ML-r²SCAN gives the (110) surface of RbTiZn8Ru (I4/mmm) a surface energy γ of 0.74 J/m^2.
ML-r²SCAN predicts that tetragonal NaBaTlVO₆ (P4/nmm) has a predicted VBM–CBM gap of 0.00 eV.
ML-GGA-PBEsol predicts that the (001) surface of monoclinic Ti₅NiC₄ (C2/m) has an electron work function of 3.83 eV.
ML-r2SCAN with HSE06 band edges gives a phosphorus-site vacancy in monoclinic La₃PO₃ (C2/m) (in the growth that favours it most) (remark: further charges may be stable) a ΔHf (EF = E_VBM + Eg/2) of 0.08 eV.
ML-RPBE gives the (001) surface of triclinic CoNi₂Ag₂Mo (P1̄) a ΔE_ads(CH₃) at the RPBE level of 1.23 eV.
ML-r²SCAN gives monoclinic Mg₇Ge₉O₂₄ (P2) an optical permittivity ε_opt of 3.48.
ML-r²SCAN predicts that the (101̄0) surface of trigonal ZnMo₂O₇ (P3₁21) (from the bulk band edges) has an IP of 9.46 eV.
ML-r2SCAN+rVV10 gives C18H13At2NO2 (P-1) a predicted VBM–CBM gap of 2.31 eV.
ML-r2SCAN, quasi-harmonic to first order gives tetragonal Li₃Y₄V₂Ru₃ (I4̄m2) a r2SCAN-calculated average linear thermal expansivity at room temperature of 11.7 ppm/°C.
ML-r2SCAN+rVV10 with HSE06 band edges predicts that Mn on Cu's site in Cu2InGaTe2Se2 (C2) (remark: further charges may be stable) has a charge-state transition level (0/+) referenced to the VBM of 0.96 eV.
ML-r2SCAN+rVV10 gives the Mg (0001)/Si-terminated La₂SiO₅ (010) (X1 oxyorthosilicate structure) interface (remark: this method failed a lab check) an interfacial work of separation of 0.72 J/m^2.
ML-r2SCAN+rVV10 with HSE06 band edges gives the Ir (100)/PdSe₂ monolayer contact (remark: this method failed a lab check) an n-type Schottky barrier of 1.02 eV.
ML-r2SCAN+rVV10 predicts that the (121) surface of orthorhombic yttrium dicarbide (Immm) has an electron work function of 2.71 eV.
ML-r2SCAN with HSE06 band edges gives interstitial oxygen in trigonal RbScMo₂O₈ (P3̄m1) (remark: further charges may be stable) a charge-state transition level (−/0) referenced to the VBM of 3.37 eV.
ML-r2SCAN with HSE06 band edges gives a ReO₃/β-Ga₂O₃ (001) Schottky junction (remark: this method failed a lab check) an n-type Schottky barrier of 1.60 eV.
ML-HSE gives triclinic Na₂NiScO₄ (P1̄) a predicted VBM–CBM gap of 2.21 eV.
ML-r2SCAN with hybrid band edges predicts that amorphous Ba₂Ta₂O₇ on a GaAs substrate (remark: a learned potential made the glass; this method failed a lab check) has a conduction band offset (barrier for electrons) of 1.93 eV.
ML-r²SCAN predicts that monoclinic Sr₂RhSbO₆ (P2₁/c) has an optical permittivity ε_opt of 6.17.
ML-r²SCAN predicts that orthorhombic AsS₂F (Cmcm) has a heat of formation of -0.59 eV atom⁻¹.
ML-r2SCAN+rVV10 gives WS₂ (0001) covered by SrSe (100) (remark: this method failed a lab check) an interfacial work of separation of 0.34 J/m^2.
ML-r²SCAN predicts that the (041) surface of orthorhombic Mn₃Pd₂ (Cmcm) has an electron work function of 4.16 eV.
ML-r2SCAN on a learned potential's paths predicts that cadmium diffusing interstitially in rhombohedral CdTl₄As₄Se (R3m) (ion charge: 2, path: the easiest) has a migration energy ΔEm of 0.43 eV.
ML-r2SCAN and r2SCAN+rVV10 gives monoclinic Cs₂AcNpSe₄ (P2/m) an optical permittivity ε_opt of 5.15.
ML-r2SCAN+rVV10 predicts that monoclinic Na₆HfPb₃S₃O₂₀ (Cm) has an average electron effective mass of 0.75 mₑ.